Surrogate-model predictions

film of Pm-3m ScPt (111) on Fd-3m SrPd2 (111) by ML-estimated r2SCAN+rVV10 → interfacial work of separation 2.3 J/m2